{"formula": "Ga2ScHf3F21", "sg": "No. 14", "xc": "ML-HSE06", "ion-clamped dielectric constant": 2.19}
{"formula": "Cu3AlC2N4F5", "sg": "No. 2", "xc": "ML-HSE06", "ion-clamped dielectric constant": 3.19}
{"formula": "Ta18H12F6O4Sn", "sg": "No. 15", "xc": "ML-r²SCAN and r²SCAN+rVV10", "ion-clamped dielectric constant": 10.0}
{"formula": "Au6BaCs4", "sg": "No. 167", "xc": "ML-r²SCAN", "electronic dielectric permittivity εel (r2SCAN meta-GGA)": 5.85}
{"formula": "potassium metaantimonate (KSbO3)", "sg": "No. 3", "xc": "ML-B3LYP", "ion-clamped dielectric constant": 2.84}
{"formula": "Ga2Pd4O11", "sg": "C2/c", "xc": "ML-HSE06, on the structure from r²SCAN", "electronic contribution to the relative permittivity at the HSE06 level": 7.17}
{"formula": "Nb3HgCaTl3O14", "sg": "No. 166", "xc": "ML-r²SCAN", "electronic dielectric permittivity εel (r2SCAN meta-GGA)": 6.58}
{"formula": "FeCaF5", "sg": "No. 14", "xc": "ML-HSE06", "ion-clamped dielectric constant": 2.20}
{"formula": "RhSbS", "sg": "Pca21", "xc": "ML-HSE06", "ion-clamped dielectric constant": 15.5}
{"formula": "sodium tantalate (NaTaO3)", "sg": "No. 26", "xc": "ML-r²SCAN", "electronic dielectric permittivity εel (r2SCAN meta-GGA)": 4.52}
{"formula": "GaInZnSSe3", "sg": "No. 1", "xc": "ML-r²SCAN and r²SCAN+rVV10", "ion-clamped dielectric constant": 6.41}
{"formula": "TiHfRbAsO6", "sg": "No. 14", "xc": "ML-r²SCAN", "ion-clamped dielectric constant": 3.56}
{"formula": "WLaO4Cl", "sg": "No. 12", "xc": "ML-HSE06", "ion-clamped dielectric constant": 3.13}
{"formula": "Sr2Ru3O8", "sg": "C2/m", "xc": "ML-r²SCAN and HSE06", "ion-clamped dielectric constant": 5.29}
{"formula": "CsAlN4H8", "sg": "No. 85", "xc": "ML-HSE06", "ion-clamped dielectric constant": 2.67}
{"formula": "Mg6SiO8", "sg": "No. 225", "xc": "ML-r²SCAN", "electronic dielectric permittivity εel (r2SCAN meta-GGA)": 2.85}
{"formula": "NiBa6Te5", "sg": "No. 12", "xc": "ML-r²SCAN and r²SCAN+rVV10", "ion-clamped dielectric constant": 6.35}
{"formula": "ZnSb2S4", "sg": "No. 12", "xc": "ML-r²SCAN", "electronic dielectric permittivity εel (r2SCAN meta-GGA)": 8.6}
{"formula": "ThHTeBr", "sg": "No. 160", "xc": "ML-r²SCAN", "electronic dielectric permittivity εel (r2SCAN meta-GGA)": 6.66}
{"formula": "BiAl(BO3)2", "sg": "P3m1", "xc": "ML-r²SCAN+U and HSE06", "ion-clamped dielectric constant": 3.72}
{"formula": "Ba3Si8Hg3Te2", "sg": "No. 62", "xc": "ML-r²SCAN", "electronic dielectric permittivity εel (r2SCAN meta-GGA)": 11.1}
{"formula": "C2H8N2O3", "sg": "No. 33", "xc": "ML-HSE06", "ion-clamped dielectric constant": 2.36}
{"formula": "HgCd2Tl4Te5S6", "sg": "No. 2", "xc": "ML-r²SCAN and r²SCAN+rVV10", "ion-clamped dielectric constant": 10.4}
{"formula": "SrS4", "sg": "No. 2", "xc": "ML-PBE0", "ion-clamped dielectric constant": 4.60}
{"formula": "NiTeO4", "sg": "P-421m", "xc": "ML-HSE06", "ion-clamped dielectric constant": 4.29}
{"formula": "Si4B12O13", "sg": "No. 164", "xc": "ML-r²SCAN", "ion-clamped dielectric constant": 3.63}
{"formula": "AlC3NH4I", "sg": "No. 2", "xc": "ML-HSE06", "ion-clamped dielectric constant": 3.11}
{"formula": "SnI2F10", "sg": "No. 14", "xc": "ML-r²SCAN and r²SCAN+rVV10", "ion-clamped dielectric constant": 2.57}
{"formula": "Na2PbB2O6", "sg": "No. 148", "xc": "ML-HSE06", "ion-clamped dielectric constant": 3.14}
{"formula": "C4H14CuK2N6O8", "sg": "No. 14", "xc": "ML-HSE06", "ion-clamped dielectric constant": 2.46}
{"formula": "Sc4Y2Si6O21", "sg": "No. 5", "xc": "ML-r²SCAN", "ion-clamped dielectric constant": 3.31}
{"formula": "SnGa2Te", "sg": "No. 122", "xc": "ML-r²SCAN and r²SCAN+rVV10", "ion-clamped dielectric constant": 16.3}